Surrogate-model predictions

| Formula | Functional | Remark | Result |
|---|---|---|---|
| hexagonal Ti (10-10) grown on hexagonal MnTe (10-10) | ML-estimated r²SCAN+rVV10 | this method failed a lab check: work of separation | ideal work of separation (W_sep) 2.3 J/m² |
| P-43n Ag3PO4(100) on Fm-3m NaCl(100) | ML-estimated r²SCAN+rVV10 | - | ideal work of separation (W_sep) 0.6 J/m² |
| cubic FeRh (110) grown on rhombohedral RbHoSe2 (0001) | ML-estimated r²SCAN+rVV10 | this method failed a lab check: work of separation | ideal work of separation (W_sep) 0.4 J/m² |
| Pm-3m VTc(100) on Pm-3m SrZrO3(100) | ML-estimated r²SCAN+rVV10 | this method failed a lab check: work of separation | ideal work of separation (W_sep) 3.2 J/m² |
| hexagonal Pt2Ge (11-21) grown on columbite MgNb2O6 (100) | ML-estimated r²SCAN+rVV10 | this method failed a lab check: work of separation | ideal work of separation (W_sep) 1.1 J/m² |
| rutile RuO2 (110) grown on cubic RuAl (110) | ML-estimated r²SCAN+rVV10 | - | ideal work of separation (W_sep) 3.1 J/m² |
| cubic TiC (100) grown on cubic BaSnO3 (100) | ML-estimated r²SCAN+rVV10 | this method failed a lab check: work of separation | ideal work of separation (W_sep) 2.6 J/m² |
| hexagonal WN (10-10) grown on TiO2 (100) (P42/mnm) | ML-estimated r²SCAN+rVV10 | this method failed a lab check: work of separation | ideal work of separation (W_sep) 0.9 J/m² |
| tetragonal TiSb2 (112) grown on CaFe2O4-type SrIn2O4 (001) | ML-estimated r²SCAN+rVV10 | this method failed a lab check: work of separation | ideal work of separation (W_sep) 1.2 J/m² |
| orthorhombic Ti6Ge5 (010) grown on cubic CuCl (110) | ML-estimated r²SCAN+rVV10 | this method failed a lab check: work of separation | ideal work of separation (W_sep) 1.8 J/m² |
| cubic LaNi2 (111) grown on cubic Si (111) | ML-estimated r²SCAN+rVV10 | this method failed a lab check: work of separation | ideal work of separation (W_sep) 2.8 J/m² |
| B2 TiRe (100) grown on tetragonal CuGaSe2 (110) | ML-estimated r²SCAN+rVV10 | this method failed a lab check: work of separation | ideal work of separation (W_sep) 2.6 J/m² |
| rhombohedral As (0001) grown on cubic ZrOS (110) | ML-estimated r²SCAN+rVV10 | this method failed a lab check: work of separation | ideal work of separation (W_sep) 0.4 J/m² |
| cubic ScN (100) grown on tetragonal LaOF (001) | ML-estimated r²SCAN+rVV10 | - | ideal work of separation (W_sep) 0.9 J/m² |
| P-3m1 MgBe2N2(0001) on P2/c ScNbO4(110) | ML-estimated r²SCAN+rVV10 | - | ideal work of separation (W_sep) 0.8 J/m² |
| tetragonal Cu2ZnSiTe4 (001) grown on tetragonal SnF4 (001) | ML-estimated r²SCAN+rVV10 | - | ideal work of separation (W_sep) 0.4 J/m² |
| hexagonal YCu5 (0001) grown on hcp Lu (10-10) | ML-estimated r²SCAN+rVV10 | - | ideal work of separation (W_sep) 3.2 J/m² |
| c-BN (110) grown on orthorhombic Pb3O4 (100) | ML-estimated r²SCAN+rVV10 | - | ideal work of separation (W_sep) 0.9 J/m² |
| fcc Cu (110) grown on chalcopyrite CuInTe2 (110) | ML-estimated r²SCAN+rVV10 | this method failed a lab check: work of separation | ideal work of separation (W_sep) 1.7 J/m² |
| oP10-CrB4 (101) grown on orthorhombic Sb2Se3 (100) | ML-estimated r²SCAN+rVV10 | this method failed a lab check: work of separation | ideal work of separation (W_sep) 1 J/m² |
| cubic NaF (100) grown on SiO2 (001) (I-42d) | ML-estimated r²SCAN+rVV10 | - | ideal work of separation (W_sep) 1.4 J/m² |
| trigonal PtSe2 (0001) grown on monoclinic Ta2Se3 (10-1) | ML-estimated r²SCAN+rVV10 | - | ideal work of separation (W_sep) 0.4 J/m² |
| CuPd (110) bonded to OsO2 (110) | ML-estimated r²SCAN+rVV10 | this method has passed no lab check, and failed one on pairs that react | separation work 1.9 J/m² |
| C15 NdMg2 (111) grown on tetragonal AlInAs2 (100) [zincblende (110)] | ML-estimated r²SCAN+rVV10 | this method failed a lab check: work of separation | ideal work of separation (W_sep) 1.9 J/m² |